C28H22N4 (P-1) (temperature: 300 K) was studied in ML-r²SCAN, where its isotopically pure lattice thermal conductivity equals 1.88 W/(m K).